{"formula": "InGeS3", "sg": "P-31m", "xc": "ML-r2SCAN+rVV10 shifted to the HSE06 gap", "predicted onset above band gap [eV]": 0.664}
{"formula": "ScNa3P2S8", "sg": "I212121, #24", "xc": "ML-r2SCAN shifted to the HSE06 gap", "predicted onset above band gap [eV]": 0.311}
{"formula": "NaCdCl3", "sg": "R-3, #148", "xc": "ML-r2SCAN+rVV10 shifted to the HSE06 gap", "predicted onset above band gap [eV]": 0.158}
{"formula": "AgAuNpSe3", "sg": "Cmcm", "xc": "ML-r2SCAN+rVV10 shifted to the HSE06 gap", "predicted onset above band gap [eV]": 0.256}
{"formula": "Rb2PdCu2S4", "sg": "Fmmm, #69", "xc": "ML-r2SCAN+rVV10 shifted to the HSE06 gap", "predicted onset above band gap [eV]": 0.301}
{"formula": "NbIrSn", "sg": "F-43m, #216", "xc": "ML-r2SCAN shifted to the HSE06 gap", "predicted onset above band gap [eV]": 0.746}
{"formula": "C5H3AgClNO3S", "sg": "C2/c, #15", "xc": "ML-r2SCAN+rVV10 shifted to the HSE06 gap", "predicted onset above band gap [eV]": 0.113}
{"formula": "Ba3Bi2(PO4)4", "sg": "C2/c, #15", "xc": "ML-r2SCAN shifted to the HSE06 gap", "predicted onset above band gap [eV]": 0.059}
{"formula": "C10H18Cd2N4O10", "sg": "P-1, #2", "xc": "ML-r2SCAN+rVV10 shifted to the HSE06 gap", "predicted onset above band gap [eV]": 0.075}
{"formula": "RbPaTeO6", "sg": "Imma", "xc": "ML-r2SCAN shifted to the HSE06 gap", "predicted onset above band gap [eV]": 0.689}
{"formula": "Ba2SrF6", "sg": "P-3m1, #164", "xc": "ML-r2SCAN shifted to the HSE06 gap", "predicted onset above band gap [eV]": 0.156}
{"formula": "NaIr(CrO4)2", "sg": "C2/m", "xc": "ML-r2SCAN shifted to the HSE06 gap", "predicted onset above band gap [eV]": 0.171}
{"formula": "NaHo(CO3)2", "sg": "C2/c, #15", "xc": "ML-r2SCAN shifted to the HSE06 gap", "remark": "4f levels left out", "predicted onset above band gap [eV]": 0.531}
{"formula": "VSe4Br", "sg": "C2/c", "xc": "ML-r2SCAN+rVV10 shifted to the HSE06 gap", "predicted onset above band gap [eV]": 0.082}
{"formula": "Ba4P2O", "sg": "P21/m, #11", "xc": "ML-r2SCAN+rVV10 shifted to the HSE06 gap", "predicted onset above band gap [eV]": 0.153}
{"formula": "Sr4As2O", "sg": "P21/m, #11", "xc": "ML-r2SCAN+rVV10 shifted to the HSE06 gap", "predicted onset above band gap [eV]": 0.151}